ML estimates for materials that may not exist (not calculations).

## CuHg8Zn7O16 (P-1)
ML-HSE06, on the structure from r²SCAN results
high-frequency dielectric constant (HSE06): 4.5

## CaAl2C2 (I4/mcm)
ML-HSE06 results
clamped-ion dielectric permittivity ε(∞): 7.8

## GaSiO3 (P-31m)
ML-r²SCANh results
clamped-ion dielectric permittivity ε(∞): 3.2

## K2AgSb (Cmcm)
ML-HSE06 results
clamped-ion dielectric permittivity ε(∞): 6.3

## CuCrO4 (Cmcm)
ML-HSE06 results
clamped-ion dielectric permittivity ε(∞): 4.7

## Rb2TlB2SbF12 (P-1)
ML-r2SCAN results
high-frequency dielectric constant ε∞ (r2SCAN): 2.2

## Rb3Li2Tl5Pb5O15 (P21/m)
ML-r2SCAN results
high-frequency dielectric constant ε∞ (r2SCAN): 5.1

## CaSeO4 (Imma)
ML-PBE0 results
clamped-ion dielectric permittivity ε(∞): 2.6

## Pd(C8H6OSe4V)(PF6) (Cm)
ML-HSE06 results
clamped-ion dielectric permittivity ε(∞): 3.8

## Sr2HfSiO6 (Fm-3m)
ML-r2SCAN results
clamped-ion dielectric permittivity ε(∞): 3.9

## Ra(C3)2 (Cmc21)
ML-HSE06, on the structure from r²SCANh results
high-frequency dielectric constant (HSE06): 6.8

## Ra9AlCd2CuHg2Se13 (P-1)
ML-r2SCAN results
high-frequency dielectric constant ε∞ (r2SCAN): 5.7

## Rb2In7Sn2Te13 (R32)
ML-r²SCAN and r²SCAN+rVV10 results
clamped-ion dielectric permittivity ε(∞): 8

## K3CoF6 (I4/mmm)
ML-r²SCAN0 results
clamped-ion dielectric permittivity ε(∞): 2.0

## SrTe2BiSb (P21)
ML-r²SCAN and r²SCAN+rVV10 results
clamped-ion dielectric permittivity ε(∞): 17

## Cd2Ge2As3P (C2)
ML-HSE06 results
clamped-ion dielectric permittivity ε(∞): 12

## BaAgZnF6 (C2)
ML-r²SCAN+U and HSE06 results
clamped-ion dielectric permittivity ε(∞): 2.4

## Li2ZnGaSe3S (Cm)
ML-HSE06, on the structure from r²SCANh results
high-frequency dielectric constant (HSE06): 5.3

## NaSe (R3m)
ML-HSE06 results
clamped-ion dielectric permittivity ε(∞): 4.5

## Y2FeBiO6 (P21/c)
ML-HSE06 results
clamped-ion dielectric permittivity ε(∞): 5.2

## ordered Sb2Se2.5S0.5 (P21/c)
ML-r²SCAN and r²SCAN+rVV10 results
clamped-ion dielectric permittivity ε(∞): 14

## Li2MgTiO4 (I212121)
ML-HSE06 results
clamped-ion dielectric permittivity ε(∞): 3.7

## Be4ZnGa4Cu2S12 (P-1)
ML-r2SCAN results
high-frequency dielectric constant ε∞ (r2SCAN): 6.0

## Cd3CuAsP3Cl4O8 (P-1)
ML-r2SCAN results
high-frequency dielectric constant ε∞ (r2SCAN): 3.3

## Sc2P4Se6S5 (P1)
ML-r²SCAN and r²SCAN+rVV10 results
clamped-ion dielectric permittivity ε(∞): 6.3

## In2TiTe4 (I-4)
ML-r2SCAN results
clamped-ion dielectric permittivity ε(∞): 10

## RbFeBr3 (C2/c)
ML-r²SCAN+U+rVV10 and HSE06 results
clamped-ion dielectric permittivity ε(∞): 3.3

## Mg3H26C14O22 (Pbca)
ML-r2SCAN results
high-frequency dielectric constant ε∞ (r2SCAN): 2.4

## NaLiCa2P2O8 (P-1)
ML-r2SCAN results
high-frequency dielectric constant ε∞ (r2SCAN): 2.7

## Ba3SiO5 (P4/ncc)
ML-r2SCAN results
clamped-ion dielectric permittivity ε(∞): 3.5

## NaNbB2O6 (R-3m)
ML-r2SCAN results
clamped-ion dielectric permittivity ε(∞): 3.4

## NaB(OH)4 (P212121)
ML-PBE0 results
clamped-ion dielectric permittivity ε(∞): 2.2